Learned estimates of DFT results for possibly hypothetical materials (not calculations):

Task: estimate the ML-HSE06 result for the (011) surface of ScOBr in Pmmn (from the bulk band edges).
Answer: VBM depth below vacuum 8.2 eV

Q: What does ML-HSE06 give for the (111) surface of ReGeF6 in Cmme (from the bulk band edges)?
A: The VBM depth below vacuum is 7.2 eV.

Q: What does ML-r2SCAN give for the (1-11) surface of Cs3NbPd2F11 in P-1 (from the bulk band edges)?
A: The VBM depth below vacuum is 5.5 eV.

Task: estimate the ML-HSE06 result for a (11-23)-oriented surface of Nd<sub>4</sub>SrSi<sub>3</sub>O<sub>13</sub> in P6<sub>3</sub>, #173 (from the bulk band edges) (remark: 4f levels left out).
Answer: VBM depth below vacuum 7.3 eV